Surrogate-model predictions

1. ferroelectric orthorhombic HfO2, complex of a Mg_Hf substitution and an extra, interstitial cobalt atom: ML-predicted HSE06 energy lowering upon pairing, Mg_Hf(-2) + Co_i(0) → Mg_Hf–Co_i(-2) 0.56 eV